Estimates from a network trained on simulations for known or invented materials (not calculations):

Formula & Symmetry & Case & Theory & Remark & Result \\
\hline
trigonal Na₃CrCl₆ & P3̄1c & - & ML-r2SCAN+U+rVV10 & - & shear modulus G 10.3 GPa \\
triclinic MgMnF₆ & P1̄ & - & ML-HSE & - & estimated electronic band gap 4.85 eV \\
orthorhombic Ca₃Pt₂Ni₂ & Pbcm & (210) facet & ML-r²SCAN & - & surface formation energy 1.02 J m-2 \\
Ia-3 In2O3(110) on Fm-3m PtIn2(110) & - & - & ML-r2SCAN+rVV10 & this method failed a lab check & separation work 1.49 J m-2 \\
Ba₀.₅Sr₀.₅Sn₀.₅Ge₀.₅O₃/K₀.₅Na₀.₅Ta₀.₂₅Nb₀.₇₅O₃ heterojunction on Ba₀.₅Sr₀.₅TiO₃(001) & - & - & an ML model of a dielectric-dependent hybrid + spin-orbit coupling & this method failed a lab check & valence band lineup (Ba₀.₅Sr₀.₅Sn₀.₅Ge₀.₅O₃ measured from K₀.₅Na₀.₅Ta₀.₂₅Nb₀.₇₅O₃) -0.11 eV \\
orthorhombic Na₆Sr₃Nb₂O₁₁ & Pmma & absolute temperature 300 K & ML-r²SCAN & - & lattice thermal conductivity κ_pure of isotopically pure material 2.64 W/(m·K) \\
In₀.₇₅Ga₀.₁₈Si₀.₀₇Ox glass & - & - & ML-r²SCAN & a learned potential made the glass & static k value 14.6 \\
BL Th₂GaI₂ & - & - & ML-r2SCAN+rVV10 & this method failed a lab check & interfacial work of separation 0.242 J m-2 \\
BiFeO3 & P-1 & - & ML-HSE & - & optical permittivity ε_opt 5.47 \\
B₀.₄₂Ge₀.₃₆Al₀.₁₄P₀.₀₈Ox glass & - & - & ML-r2SCAN with HSE06's shift & a learned potential made the glass; this method failed a lab check & estimated optical band gap Eg from the Tauc plot 5.69 eV \\
tetragonal Ag₂BaU₂O₇ & I4/mmm & - & ML-r2SCAN+U & - & conduction-band effective mass 3.2 m_0 \\
monoclinic Al₄SiO₈ & C2/m & Cl substitutional on O & ML-HSE & further charges may be stable & E(0/-) - E_VBM 5.75 eV \\
orthorhombic CsUNbO₆ & Imma & - & ML-r²SCAN & - & conduction-band effective mass 24.1 m_0 \\
monoclinic YZn₈Gd₇Al₈O₃₂ & C2/m & (201̄) facet & ML-r²SCAN & - & surface formation energy 1.44 J m-2 \\
a-HfO₂ covered by IrTc, interfacial oxygen 4.5 nm⁻² & - & - & ML-r²SCAN & a learned potential made the glass; this method failed a lab check & effective work function (EWF) 4.97 eV \\
GaNb3N6 & Amm2 & at 300 K & ML-r²SCAN & - & lattice thermal conductivity κ_pure of isotopically pure material 9.2 W/(m·K) \\
Ca3ZnHfO6 & R-3c & neutral Ca vacancy, Ca-rich & ML-r²SCAN & - & ΔEf 8.70 eV \\
crystalline Hf3MoN4 on amorphous HfO2 with 2 O/nm² between them & - & - & ML-r²SCAN & a learned potential made the glass; this method failed a lab check & effective work function (EWF) 3.85 eV \\
RaSr3Yb6Al2O16 & P2/c & - & ML-r2SCANh & - & optical permittivity ε_opt 3.61 \\
orthorhombic TiSnO₄ & Cmmm & H in an interstitial position & an ML model of the study of a defect (r2SCAN, against HSE06's band edges, with one trapped carrier's self-interaction removed) & further charges may be stable & mid-gap defect formation energy in the most favourable chemical-potential limit -0.36 eV \\
orthorhombic BaLaCuTiO₆ & Pma2 & neutral vacancy on the O sublattice, O-rich chemical potentials & ML-r2SCAN+U & - & ΔEf 0.61 eV \\
hexagonal Sc₃BeCrS₇ & P6₃ & absolute temperature 300 K & ML-r²SCAN & - & lattice thermal conductivity κ_pure of isotopically pure material 3.6 W/(m·K) \\
a-SiO₂ covered by AlTa & - & - & ML-r²SCAN & a learned potential made the glass & unrelaxed work of separation 1.00 J m-2 \\
tetragonal Cs₂CaNb₂O₇ & I4/mmm & (001) facet & ML-r²SCAN & - & surface formation energy 0.11 J m-2 \\
hexagonal Rb₂Se₂ & P6̄2m & N substitutional on Se & ML-HSE & further charges may be stable & E(+/0) - E_VBM 1.02 eV \\
BH glass (density 1.476 g/cm³) & - & - & ML-r2SCAN+rVV10 & a learned potential made the glass & tensile modulus 62 GPa \\
Si₁₋ₓGeₓ (x = 0.75)/Al₀.₂₅Ga₀.₇₅As₀.₅₆₂₅Sb₀.₄₃₇₅ heterojunction on GaAs(001) & - & - & ML-HSE06 + spin-orbit coupling & this method failed a lab check & valence band lineup (Si₀.₂₅Ge₀.₇₅ measured from Al₀.₂₅Ga₀.₇₅As₀.₅₆₂₅Sb₀.₄₃₇₅) -0.05 eV \\
Cu3Au(111) on ZrO2(−111) (baddeleyite structure) & - & - & ML-r2SCAN+rVV10 with HSE06 band edges & - & barrier height ΦBn 1.62 eV \\
cubic BaNb₂Al₂₀ & Fd3̄m & - & ML-r²SCAN & - & estimated electronic band gap 0.00 eV \\
tetragonal magnesium selenide (MgSe) & I4₁md & - & ML-r2SCAN+rVV10 & - & hole mass 1.16 m_0 \\
tetragonal Sc₈VCoPd₆ & P4/mmm & (111) facet & ML-r²SCAN & - & surface formation energy 1.55 J m-2 \\
InₓGa₁₋ₓAs (x = 0.3125)/In₀.₅Al₀.₂₅Ga₀.₂₅As₀.₃₁₂₅P₀.₆₈₇₅ heterojunction on In₀.₂₅Ga₀.₇₅As(110) & - & - & ML-HSE06 + spin-orbit coupling & this method failed a lab check & conduction band lineup (In₀.₅Al₀.₂₅Ga₀.₂₅As₀.₃₁₂₅P₀.₆₈₇₅ measured from In₀.₃₁₂₅Ga₀.₆₈₇₅As) 0.45 eV \\